ML-r2SCAN gives Al2 Sn1 Zn9 (I4_1/amd) a solar absorptance α_s (opaque) of 18.1 %.
ML-r2SCAN predicts that Rh2PdBa4 (I4/mmm) has a solar absorptance α_s (opaque) of 51.9 %.
ML-r2SCAN gives Hf3SiN (Cmcm) a solar absorptance α_s (opaque) of 47.5 %.
ML-r2SCAN+rVV10 gives Hf21Zr16Sc3N32 (P-3m1) a solar absorptance α_s (opaque) of 33.9 %.
ML-r2SCAN gives Ge1 Li2 Zn1 (P6_3/mmc) a solar absorptance α_s (opaque) of 58.9 %.
ML-r2SCAN predicts that Ba2 Mg1 Pd6 Sb1 (C2/m) has a solar absorptance α_s (opaque) of 48.2 %.
ML-r2SCAN gives Ga2 La1 Zn2 (I4/mmm) a solar absorptance α_s (opaque) of 39.7 %.
ML-r2SCAN predicts that dipalladium silicide (P4/nmm) has a solar absorptance α_s (opaque) of 43.2 %.
ML-r2SCAN predicts that Bi16 I2 Ir16 S1 Se1 (Cm) has a solar absorptance α_s (opaque) of 48.8 %.
ML-r2SCAN gives C2 Mn4 N1 Sn1 (P-6m2) a solar absorptance α_s (opaque) of 44.4 %.
ML-r2SCAN+rVV10 gives Bi2 In1 Pd2 (P2_1/m) a solar absorptance α_s (opaque) of 32.7 %.
ML-r2SCAN predicts that Zr4CuMg (P4/mcc) has a solar absorptance α_s (opaque) of 35.8 %.